Formula, Symmetry, Case, Method, Remark, Result
Cmcm YSi(010) on Pbcm CaNb2O4(010), -, -, ML-r2SCAN+rVV10, this method failed a lab check, work of separation 1.4 J/m²
NbIBr3, Immm, -, ML-r2SCAN+rVV10, -, mean lattice thermal conductivity with one isotope of each element at 300 K by the Boltzmann equation in r2SCAN 1.3 W/(m K)
"P-6m2 InSe(0001) on Fm-3m Cu(100), fit 3", -, -, ML-r2SCAN+rVV10, this method failed a lab check, work of separation 0.9 J/m²
Cu2 Er1 Ga1 Zn1, I4̄m2, "Ga–Zn antisite pair, charge: 0", ML-DFT (r2SCAN), -, energy to exchange two nearby atoms -0.1 eV
Cu17Mg18Ni4, I4/mmm, -, ML-DFT (PBEsol), -, formation energy -0.1 eV/atom
amorphous Te₀.₉₃As₀.₀₇, -, -, ML-r2SCAN+D3, a learned potential made the glass, estimated gap without tail states 0.9 eV
amorphous Ta₀.₄₂Y₀.₃₈Nb₀.₂Ox, -, -, ML-r2SCAN with HSE06's shift, a learned potential made the glass; this method failed a lab check, estimated Tauc gap 4.6 eV
N4 Ta3 Tc1 Ti4, Pmn2₁, "neutral vacant N site, N-rich regime", ML-DFT (PBEsol), -, formation energy 3.4 eV
1L SnS/HfN(100), -, -, ML-r2SCAN+rVV10, -, unrelaxed work of separation 1.9 J/m²
BaMnF6, Fm-3m, "Mn migration by the vacancy mechanism, charge: 1, path: the easiest", ML-HSE06 on a learned potential's paths, -, migration barrier 2.0 eV
Ca₃Bi gate electrode on SiO₂, -, -, ML-DFT (r2SCAN), a learned potential made the glass; this method failed a lab check, effective work function 2.9 eV
amorphous Te₀.₈₇Si₀.₁₃, -, -, ML-r2SCAN+D3, a learned potential made the glass, formation energy 0.1 eV/atom